Learned estimates of DFT results (not simulated directly).

When ordered TeZr<sub>0.75</sub>Ti<sub>0.25</sub>O<sub>3</sub> (Pm, No. 6) is calculated with ML-r2SCAN+SOC, the VB spin splitting is 2.06 meV.
We ran ML-r2SCAN+SOC on LiBa2TcH6 (P-3m1) and found that its VB spin splitting is 0.00 meV.
When KY<sub>2</sub>S<sub>2</sub>I<sub>2</sub>Br (P-1, No. 2) is calculated with ML-r2SCAN+SOC, the VB spin splitting is 0.00 meV.
We ran ML-r2SCAN+SOC on Y<sub>2</sub>In<sub>2</sub>Bi<sub>2</sub>Te<sub>2</sub>S<sub>7</sub> (P2<sub>1</sub>, No. 4) and found that its VB spin splitting is 13.14 meV.
When (NH<sub>4</sub>)<sub>2</sub>CaF<sub>4</sub> (P2<sub>1</sub>/c, No. 14) is calculated with ML-r2SCAN+SOC, the VB spin splitting is 0.00 meV.
When thallium strontium oxide (Tl<sub>2</sub>SrO<sub>2</sub>) (P-1, No. 2) is calculated with ML-r2SCAN+SOC, the VB spin splitting is 0.00 meV.
We ran ML-r2SCAN+SOC on Ba<sub>4</sub>ScMoReO<sub>12</sub> (R3m, No. 160) and found that its VB spin splitting is 0.02 meV.
When ordered CsI<sub>0.2</sub>Cl<sub>0.8</sub> (R-3m, No. 166) is calculated with ML-r2SCAN+SOC, the VB spin splitting is 0.00 meV.
When RhGeTe (Pbca) is calculated with ML-r2SCAN+SOC, the VB spin splitting is 0.00 meV.
When Sr<sub>3</sub>NpHg<sub>3</sub>Te<sub>6</sub>S<sub>2</sub> (C2/m, No. 12) is calculated with ML-r2SCAN+SOC, the VB spin splitting is 0.00 meV.
When NaBSb<sub>4</sub>O<sub>8</sub> (C2/m, No. 12) is calculated with ML-r2SCAN+SOC, the VB spin splitting is 0.00 meV.
We ran ML-r2SCAN+SOC on Ba<sub>5</sub>B<sub>4</sub>SO<sub>14</sub> (P4/mnc, No. 128) and found that its VB spin splitting is 0.00 meV.
When MgTiO3 (P21/m) is calculated with ML-r2SCAN+SOC, the VB spin splitting is 0.00 meV.
When Li<sub>2</sub>ZnSbH (P2<sub>1</sub>/m, No. 11) is calculated with ML-r2SCAN+SOC, the VB spin splitting is 0.00 meV.
When K<sub>4</sub>Na<sub>2</sub>Se<sub>2</sub>S (P2<sub>1</sub>, No. 4) is calculated with ML-r2SCAN+SOC, the VB spin splitting is 0.00 meV.
We ran ML-r2SCAN+SOC on potassium rhodium fluoride (KRhF<sub>4</sub>) (P4mm, No. 99) and found that its VB spin splitting is 0.51 meV.